According to ML-HSE06, ThSnO4 (No. 11) has an electronic permittivity of 4.03.

At the ML-HSE06 level, amorphous Ge32Si4S64 (remark: a learned potential made the glass) shows an estimated gap without tail states of 2.90 eV.

According to ML-r2SCAN+U, CaLaPuCuAu2O10 (No. 4) (at 300 K) has an isotopically pure lattice thermal conductivity of 3.13 W/(m K).

At the ML-r2SCAN level, Ru3Sr on amorphous HfO2 with 7 O/nm² between them (remark: a learned potential made the glass; this method failed a lab check) shows an effective work function of 3.69 eV.

At the ML-r2SCAN with HSE06 band edges level, an ErAu2 contact on Ge (110) (remark: this method failed a lab check; 4f levels left out) shows an electron barrier of 0.50 eV.

At the ML-r2SCAN+rVV10 with HSE06 band edges level, P2/c Lu2WO6(001) on P3121 GeO2(10-11) shows a valence offset (film less substrate) of 0.80 eV.

According to ML-r2SCAN+rVV10, a neutral O monovacancy in SrCaMnNbO6 (No. 119) (O-rich) has a formation energy of 3.73 eV.

At the ML-r2SCAN level, the RhSe(211) surface (No. 198) shows a work function of 5.08 eV.